Machine-learning estimates, not calculations

XeF₂(101) (I4/mmm) on Li₃NbO₄(110) (I-43m) by ML-estimated r2SCAN+rVV10 => work of separation (WoS) 0.7 J/m²
MnGa(001) (P4/mmm) on NaCl(110) (Fm-3m) by ML-estimated r2SCAN+rVV10 (remark: this method failed a lab check: work of separation) => work of separation (WoS) 0.48 J/m²
MoSe₂(0001) (P6₃/mmc) on ThOSe(001) (P4/nmm) by ML-estimated r2SCAN+rVV10 => work of separation (WoS) 0.28 J/m²
HfTe₂(0001) (P-3m1) on Zr₅Al₃C(0001) (P6₃/mcm) by ML-estimated r2SCAN+rVV10 => work of separation (WoS) 1.38 J/m²
AlP(110) (F-43m) on SiS₂(010) (Ibam) by ML-estimated r2SCAN+rVV10 => work of separation (WoS) 0.19 J/m²
Pb(100) (Fm-3m) on ZrAl₃(001) (I4/mmm) by ML-estimated r2SCAN+rVV10 => work of separation (WoS) 1.37 J/m²
KLaO₂(10-14) (R-3m) on BaGeF₆(10-10) (R-3m) by ML-estimated r2SCAN+rVV10 => work of separation (WoS) 0.48 J/m²
Mo₃Si(100) (Pm-3n) on WSe₂(0001) (P6₃/mmc) by ML-estimated r2SCAN+rVV10 (remark: this method failed a lab check: work of separation) => work of separation (WoS) 0.95 J/m²
Pt₂Si(100) (I4/mmm) on KAuO₂(010) (Pmmm) by ML-estimated r2SCAN+rVV10 (remark: this method failed a lab check: work of separation) => work of separation (WoS) 0.49 J/m²
Fm-3m HoS(100) on Pnma SrHfO3(010) by ML-estimated r2SCAN+rVV10 (remark: this method failed a lab check: work of separation) => work of separation (WoS) 1.31 J/m²
LiC(101) (Immm) on Pr₂O₂S(01-11) (P-3m1) by ML-estimated r2SCAN+rVV10 => work of separation (WoS) 0.95 J/m²
P63/mmc ScTe(10-10) on Pnma PdGe(101) by ML-estimated r2SCAN+rVV10 => work of separation (WoS) 1 J/m²
VH₂(111) (Fm-3m) on CdUO₄(010) (Cmmm) by ML-estimated r2SCAN+rVV10 (remark: this method failed a lab check: work of separation) => work of separation (WoS) 1.02 J/m²
Ce(001)/TiN(001) (rock salt structure) stack by ML-estimated r2SCAN+rVV10 (remark: this method has passed no lab check, and failed one on pairs that react) => interfacial cleavage energy 2.16 J/m²
Fm-3m Rh(111) on Pmc21 AlGaN2(110) [wurtzite (10-10)] by ML-estimated r2SCAN+rVV10 (remark: this method failed a lab check: work of separation) => work of separation (WoS) 2.67 J/m²
Pt₃Si(110) (C2/m) on MgPSe₃(0001) (R-3) by ML-estimated r2SCAN+rVV10 (remark: this method failed a lab check: work of separation) => work of separation (WoS) 0.72 J/m²
La(001)/YB₆(111) (calcium hexaboride structure) stack by ML-estimated r2SCAN+rVV10 (remark: this method has passed no lab check, and failed one on pairs that react) => interfacial cleavage energy 2.14 J/m²
C2/c BiVO4(010) on Fm-3m CaTe(100) by ML-estimated r2SCAN+rVV10 => work of separation (WoS) 0.64 J/m²
Ag₂F(10-10) (P-3m1) on Ba₂In₂O₅(100) (Ima2) by ML-estimated r2SCAN+rVV10 (remark: this method failed a lab check: work of separation) => work of separation (WoS) 1.92 J/m²
Pd(001)/LaOCl(001) (matlockite structure) stack by ML-estimated r2SCAN+rVV10 (remark: this method failed a lab check: a work of adhesion's change between two substrates) => interfacial cleavage energy 0.74 J/m²
CuGaS₂(101) (I-42d) on MgGeO₃(11-1) (C2/c) by ML-estimated r2SCAN+rVV10 => work of separation (WoS) 0.61 J/m²
Hf₃Si₂(111) (P4/mbm) on RbLuS₂(10-11) (R-3m) by ML-estimated r2SCAN+rVV10 (remark: this method failed a lab check: work of separation) => work of separation (WoS) 1.23 J/m²
ZnSe₂(110) (Pa-3) on TiS₂(0001) (P-3m1) by ML-estimated r2SCAN+rVV10 => work of separation (WoS) 0.28 J/m²
HoHg(110) (Pm-3m) on CoSi(110) (P2₁3) by ML-estimated r2SCAN+rVV10 => work of separation (WoS) 2.7 J/m²